Properties predicted by machine learning for possibly hypothetical materials.

YLaIn [P6_3/mmc] by ML-r2SCAN => mean sound speed 2.29 km/s
ScAl4Cu4Se [P6_3/mmc] by ML-r2SCAN => mean sound speed 3.61 km/s
NiInF6 [P-1] by ML-r2SCAN => mean sound speed 2.73 km/s
Ta2InB2 [P4/mbm] by ML-r2SCAN => mean sound speed 3.33 km/s
Fe4Au2Zn2B [I4/mmm] by ML-r2SCAN => mean sound speed 2.19 km/s
Zr2TaGe [P4/mmm] by ML-r2SCAN => mean sound speed 2.68 km/s
MoAlGa [P3_212] by ML-r2SCAN => mean sound speed 4.14 km/s
Au3VTeO3 [R3m] by ML-r2SCAN => mean sound speed 1.34 km/s
ZrFeB3 [Fmmm] by ML-r2SCAN => mean sound speed 5.91 km/s
Rh4CuGe2 [R-3m] by ML-r2SCAN => mean sound speed 3.09 km/s
Zr4ZnFeS4N4 [P2/c] by ML-r²SCAN+rVV10 => mean sound speed 3.56 km/s
SrIn3Fe4O12 [Im-3] by ML-r²SCAN+U => mean sound speed 4.14 km/s
YbNaO [P6_3mc] by ML-r²SCAN+rVV10 => mean sound speed 2.19 km/s
Sc2Co5Si4Pt3 [I-4m2] by ML-r2SCAN => mean sound speed 3.36 km/s
Nd3LuBi12O24 [P-1] by ML-r2SCAN => mean sound speed 2.04 km/s
Zr2Co2Ag [P4/mbm] by ML-r2SCAN => mean sound speed 2.93 km/s
Mn4BiAs3 [P-6m2] by ML-r2SCAN => mean sound speed 2.35 km/s
In25Si6Pd4 [P-1] by ML-r²SCAN+rVV10 => mean sound speed 1.87 km/s
CaNb2V2O11 [R-3m] by ML-r2SCAN => mean sound speed 3.94 km/s
Si2Te3Pd30 [Cmcm] by ML-r2SCAN => mean sound speed 2.03 km/s
Gd2SiF2 [P-3m1] by ML-r2SCAN => mean sound speed 2.93 km/s
CoN5Al6 [Cmmm] by ML-r2SCAN => mean sound speed 6.59 km/s
La3Cu3Au [Imm2] by ML-r2SCAN => mean sound speed 1.42 km/s
MoCrIr2 [P4/mmm] by ML-r2SCAN => mean sound speed 3.73 km/s